compound & space group & system & theory & remark & result \\
\hline
a-Si27.4La5.7Ti2.5O56.7N7.7 & - & - & an ML model of a learned potential & - & mass per unit volume 3.09 g/cm³ \\
a-Si21.2In8.6Ba7.4O62.8 & - & - & ML-r²SCAN+rVV10 & a learned potential made the glass & formation energy per atom -2.80 eV per atom \\
OsTi/a-HfSiO4 stack, with 2 O/nm² at the interface & - & - & ML-r2SCAN & a learned potential made the glass; this method failed a lab check & eWF 4.24 eV \\
BaMgZrRuO8 & Cmmm & Ru vacancy, in the growth that favours it most & ML-r²SCAN with HSE06 band edges & further charges may be stable & E_form (EF at midgap) 4.66 eV \\
MgCu2-type NdPt2 (111)/rhombohedral CaPtF6 (01-12) interface, coincidence cell 2 & - & - & ML-r²SCAN+rVV10 with HSE06 band edges & this method failed a lab check; 4f levels left out & ΦBn 1.22 eV \\
orthorhombic Cu3Sn (100)/HfO2 (010) (Pbca) interface & - & - & ML-r²SCAN+rVV10 with HSE06 band edges & this method failed a lab check & ΦBn 1.81 eV \\
bilayer of SI2 & - & - & ML-r²SCAN+rVV10 & this method failed a lab check & separation work 0.218 J m-2 \\
Lu2Sc6Al7CoO24 & P-1 & - & ML-r2SCAN & - & effective hole mass 9.7 m₀ \\
WN contact on 3C-SiC (001) & - & - & ML-r²SCAN with HSE06 band edges & this method failed a lab check & ΦBn 0.19 eV \\
monolayer GaTe on NiTe2 & - & - & ML-r²SCAN+rVV10 & - & work of separation without relaxation 0.25 J m-2 \\
film of trigonal HfTe2 (0001) on monoclinic Pt3Si (11-1), coincidence cell 2 & - & - & ML-r²SCAN+rVV10 & this method failed a lab check & interface separation energy 0.96 J m-2 \\
B2 HoHg (110)/tetragonal GeO2 (100) interface & - & - & ML-r²SCAN+rVV10 with HSE06 band edges & this method failed a lab check; 4f levels left out & ΦBn -0.19 eV \\
H8RuC24O10F12 & Pm & - & ML-r²SCAN+rVV10 & - & CBM effective mass 6.0 m₀ \\
SiS4 & P-4c2 & S on Si's site & ML-HSE06 & further charges may be stable & (0/+) charge transition level above the VBM 0.58 eV \\
beryllium tungstate (BeWO4) & I-4, No. 82 & - & ML-HSE06 & - & predicted bandgap energy 6.54 eV \\
LuInTe3 & R3m, No. 160 & - & ML-r2SCAN & - & ion-clamped dielectric constant (r²SCAN) 8.9 \\
Zn2SiO5 & Imm2, No. 44 & - & ML-r2SCAN & - & effective hole mass 4.3 m₀ \\
FeAu6Ag & P4/mmm & - & ML-r2SCAN & - & E_f 0.05 eV per atom \\
Pd2Bi3Te(0001) slab & P-3m1, No. 164 & - & ML-r²SCAN+rVV10 & - & surface energy 0.38 J m-2 \\
SrNiO2 & Cmcm, No. 63 & O vacancy (VO) & ML-HSE06 & further charges may be stable & (0/+) charge transition level above the VBM 1.12 eV \\
Ba0.5Pb0.5ZrO3/Y0.5Bi0.5Sc0.25In0.75O3 grown on PrScO3(001) & - & - & an ML model of a dielectric-dependent hybrid with spin–orbit coupling & this method failed a lab check & conduction band step from Ba0.5Pb0.5ZrO3 to Y0.5Bi0.5Sc0.25In0.75O3 0.36 eV \\
Ca2Pt7In12 & P-6, No. 174 & - & ML-r²SCAN+rVV10 & - & B0 103 GPa \\
Sc24CrSe23S24 & P1 & - & ML-r²SCAN+D4 & - & B0 53 GPa \\
Cu2Nb2O7(010) slab & P-1, No. 2 & - & ML-r²SCAN+U & - & surface energy 0.70 J m-2 \\